ML-DFT-r2SCAN gives the (010) surface of Zn2CuSi7BSe16S2 (Pmn21) an ionization energy of 5.6 eV.
ML-DFT-r2SCAN gives the (01$\bar{1}$8) surface plane of H$_2$Zn(CS$_3$)$_2$ (R$\bar{3}$) an ionization energy of 5.8 eV.
ML-r2SCAN+D4 predicts that the (102) surface plane of Zn$_3$Al$_6$SiP$_4$Se$_8$ (P2) has an ionization energy of 5.8 eV.
ML-r2SCAN+rVV10 gives the (001) surface plane of Cs$_5$NaGeTe$_2$ (Pnma) an ionization energy of 1.9 eV.
ML-DFT-r2SCAN gives the (0001) surface plane of lanthanum oxyselenide (P$\bar{3}$m1) an ionization energy of 4.5 eV.
ML-DFT-r2SCAN gives the (10$\bar{1}$4) surface plane of In$_5$Al$_3$(BO$_3$)$_8$ (R$\bar{3}$) an ionization energy of 7.1 eV.
ML-DFT-r2SCAN gives the (11$\bar{2}$1) surface plane of strontium titanate (P6$_3$/mmc) an ionization energy of 6.0 eV.
ML-DFT-r2SCAN predicts that the (010) surface plane of AgBS$_2$ (Pna2$_1$) has an ionization energy of 6.0 eV.
ML-DFT-r2SCAN predicts that the (112) surface plane of CePS$_4$ (I4$_1$/acd) has an ionization energy of 5.4 eV.
ML-DFT-r2SCAN gives the (11$\bar{2}$0) surface plane of Zn$_4$SeS$_3$ (R3m) an ionization energy of 6.1 eV.
ML-r2SCAN+rVV10 gives the (100) surface of CdBeTe2 (Pna21) an ionization energy of 5.6 eV.
ML-r2SCAN+U predicts that the (11-20) surface of CdMnO2 (P3m1) has an ionization energy of 4.8 eV.
ML-r2SCAN+rVV10 predicts that the (001) surface plane of CaYAuTe$_3$ (Cmcm) has an ionization energy of 5.1 eV.
ML-r2SCAN+U gives the (0001) surface plane of Mn$_4$VO$_5$ (P6$_3$/mmc) an ionization energy of 3.9 eV.
ML-DFT-r2SCAN predicts that the (100) surface plane of NaAgNb$_2$Si$_4$O$_{14}$ (P2$_1$) has an ionization energy of 6.6 eV.
ML-r2SCAN+rVV10 gives the (001) surface plane of Ca$_3$Te$_2$Se (Immm) an ionization energy of 4.9 eV.
ML-DFT-r2SCAN gives the (010) surface of CsLaBeTe3 (Cmcm) an ionization energy of 3.1 eV.
ML-r2SCAN+rVV10 predicts that the (01$\bar{1}$2) surface plane of Cs$_2$PbNb$_6$Cl$_{18}$ (R$\bar{3}$) has an ionization energy of 4.8 eV.
ML-r2SCAN+rVV10 gives the (010) surface of BiNb(PO4)2(SO4) (Cc) an ionization energy of 8.1 eV.
ML-DFT-r2SCAN gives the (10$\bar{1}$0) surface plane of Ba$_3$ZnSb$_2$O$_9$ (P6$_3$/mmc) an ionization energy of 4.8 eV.
ML-r2SCAN+rVV10 gives the (110) surface plane of HgZn$_2$Te$_2$S (Cmc2$_1$) an ionization energy of 5.6 eV.
ML-DFT-r2SCAN gives the (51-1) surface of Li6ScZr2N5 (Cm) an ionization energy of 2.5 eV.
ML-r2SCAN+rVV10 gives the (112) surface plane of terbium phosphide (F$\bar{4}$3m) (remark: 4f levels left out) an ionization energy of 4.2 eV.
ML-DFT-r2SCAN gives the (110) surface plane of Rb$_2$WO$_2$F$_4$ (Ama2) an ionization energy of 6.6 eV.